## rhombohedral BaSr2Zn2N2 [R-3m]
ML-r2SCAN+rVV10 results
volume-normalized absorption cross section of a small nanosphere in water (700–1350 nm): 13 μm²/μm³